These calculated values have been blurred a little, so none is exact.

Turning to Nb$_{Hf}$–S$_{O}$ in m-hafnium oxide (remark: a level of Nb_Hf–S_O may be missing), the approximate HSE06 complex binding energy (neutral pair from neutral constituents, positive means attraction) amounts to 0.16 eV.
Within the approximate r2SCAN approximation, the segregation energy relative to bulk silicon for Be substituting for Ge or Si at the Ge/Si(001) heterointerface (1.69×10¹⁴ cm⁻²) takes the value about -1.16 eV.
In this work, the energy barrier for three-dimensional migration for Li migration by the interstitial mechanism in Cu2O (Pn-3m, cuprite, charge +1) at the approximate r2SCAN level is 0.43 eV.
We report the approximate r2SCAN unrelaxed W$_{sep}$ for largely disordered BeNi/a-Al$_2$O$_3$, with 4.5 interfacial O atoms per nm² (remark: a learned potential made the glass) as 2.58 J/m2.
Turning to Ca$_{Hf}$–W$_{Hf}$ in monoclinic hafnium oxide (#14) (remark: the host may rearrange around Ca_Hf(0)), the approximate HSE06 complex binding energy (neutral pair from neutral constituents, positive means attraction) amounts to about 4.99 eV.
Approximate r2SCAN predicts the E$_{seg}$ (relative to bulk GaAs) for the Al-for-Ga or Al-for-In substitution at the heterointerface of In$_{0.25}$Ga$_{0.75}$As on (001)-oriented GaAs (0.78×10¹⁴ cm⁻²) to be about -0.06 eV.
The predicted electron barrier height shift for an amorphous Ti$_{0.50}$(Si,Ge)0.50 contact on Si$_{0.5}$Ge$_{0.5}$ (sample 17) with In next to 4 Ti, 3 Ge and 3 Si atoms at void site 3 of the film, using approximate r2SCAN (VASP, relaxed), is about 0.0 eV.
Applied to Be$_{In}$–C$_{P}$ in zinc blende indium phosphide (#216), approximate r2SCAN gives the complex binding energy (Be$_{In}^{-1}$ + C$_{P}^{-1}$ -> (Be$_{In}$–C$_{P}$)$^{-2}$, positive means attraction) as about -0.4 eV.
In this work, the valence-band offset (β-AlGaO$_3$ minus β-Al$_{0.75}$In$_{0.25}$GaO$_3$) for the interface of β-AlGaO$_3$ with β-Al$_{0.75}$In$_{0.25}$GaO$_3$ (substrate: β-Ga$_2$O$_3$(001)) (remark: this method failed a lab check: barrier for holes) at the approximate dielectric-dependent hybrid+SOC level is about 0.1 eV.
For F$_{N}$–Li$_{Ga}$ in wurtzite gallium nitride, the approximate HSE06 complex binding energy (Fermi level in the middle of the gap, positive means attraction) is 3.01 eV.
The short answer is that the approximate r2SCAN E$_b$ (solute–vacancy, positive = attractive) for the tungsten–vacancy pair moving on the molybdenum sublattice in bcc molybdenum (#229) is about 0.06 eV.
We report the approximate r2SCAN E$_b$ (solute–vacancy, positive = attractive) for the manganese–vacancy pair moving on the silver sublattice in fcc silver (#225) as 0.06 eV.
If you need the barrier height Φ$_{Bp}$ for the nickel diantimonide/c-BN (001) interface (remark: this method failed its lab check), approximate r2SCAN with HSE06 band edges gives 3.63 eV.
